Estimates for ideal, clean interfaces

crystal; functional; W_sep [J/m2]
P6_3/mmc Ti3Al(20-21) on Fm-3m Ni(111); ML-r2SCAN+rVV10; 5.03